Properties predicted by machine learning for possibly hypothetical materials (not simulated directly)

Formula; Symmetry; Functional; Bulk modulus B_0 [GPa]
Sr4Th3UN8 (strontium thorium uranium nitride); #166; ML-r2SCAN; 123
YZn2AlSe5 (yttrium zinc aluminum selenide); #160; ML-r2SCAN; 51.4